{"formula": "Ba₂MgZr₃O₉", "sg": "P4/mmm", "case": "(111) facet", "xc": "ML-r2SCAN meta-GGA", "mean tensile surface stress (τ_11 + τ_22)/2 [N/m]": 0.42}
{"formula": "Ta₂IrB₂", "sg": "P4/mbm", "case": "(211) facet", "xc": "ML-r2SCAN meta-GGA", "mean tensile surface stress (τ_11 + τ_22)/2 [N/m]": 4.05}
{"formula": "DyCuAs₂", "sg": "P4/nmm", "case": "(100) facet", "xc": "ML-r2SCAN meta-GGA", "mean tensile surface stress (τ_11 + τ_22)/2 [N/m]": 0.27}
{"formula": "Nb₇Ir₆C₈", "sg": "P6/m", "case": "(101̄0) facet", "xc": "ML-r2SCAN meta-GGA", "mean tensile surface stress (τ_11 + τ_22)/2 [N/m]": 1.96}